Machine-learning estimates, not calculations

At the ML-r2SCAN level, interstitial Ta diffusion in garnet Y<sub>3</sub>Al<sub>5</sub>O<sub>12</sub> (q = +5) shows a migration barrier of 1.79 eV. At the ML-r2SCAN level, Va<sub>Zn</sub>-mediated Mn<sub>Zn</sub> diffusion in wurtzite zinc(II) oxide (q = +3) shows a migration barrier of 2.02 eV. According to ML-estimated r2SCAN, Ti migration by the vacancy mechanism in SiC (F-43m) (3C, on C's site, paired with a vacancy of C, charge +1) has a migration barrier of 6.25 eV. At the ML-predicted r2SCAN level, Be migration by the interstitial mechanism in BN (P63/mmc) (hexagonal, charge 0) shows a migration barrier of 0.4 eV. At the surrogate r2SCAN level, interstitial Ge diffusion in tetragonal stannous oxide (q = +4) shows a migration barrier of 1.09 eV. According to estimated r2SCAN, interstitial Ru diffusion in zinc-blende cadmium telluride (q = +2) has a migration barrier of 0.75 eV. At the surrogate r2SCAN level, interstitial B diffusion in α-quartz germanium oxide (q = +3) shows a migration barrier of 0.83 eV. At the estimated r2SCAN level, interstitial Ta diffusion in zircon-type ZrSiO<sub>4</sub> (q = +1) shows a migration barrier of 0.64 eV. According to ML-predicted r2SCAN, Va<sub>Ni</sub>-mediated Fe<sub>Ni</sub> diffusion in fluorite-type nickel disilicide has a migration barrier of 3.59 eV. According to ML-predicted r2SCAN, Pt migration by the interstitial mechanism in CaF2 (Fm-3m) (fluorite-type, charge 0) has a migration barrier of 1.28 eV. According to ML-r2SCAN, interstitial Ga diffusion in rutile titania (q = +1) has a migration barrier of 0.8 eV. According to ML-r2SCAN, Va<sub>Si</sub>-mediated Sn<sub>Si</sub> diffusion in fluorite-type cobalt disilicide has a migration barrier of 2.15 eV. At the surrogate r2SCAN level, interstitial vanadium diffusion in zinc-blende ZnTe (q = 0) shows a migration barrier of 0.99 eV. According to ML-estimated HSE06, interstitial Fe diffusion in tetragonal zirconium oxide (q = 0) has a migration barrier of 1.36 eV. According to estimated r2SCAN, interstitial Si diffusion in wurtzite aluminum nitride (q = +2) has a migration barrier of 1.12 eV. According to ML-predicted HSE06, interstitial W diffusion in zinc-blende ZnSe (q = +1) has a migration barrier of 1.03 eV.